# Neural-network predictions (not first-principles results)

With ML-r²SCAN, we obtain for orthorhombic SnPdLaGe [Cmcm, orthorhombic] a shear modulus μ of 33.8 GPa.
Calculations on monoclinic Sn<sub>2</sub>Ag<sub>5</sub>Te<sub>7</sub> [C2, monoclinic] with ML-r²SCAN+rVV10 yield a shear modulus μ of 10.0 GPa.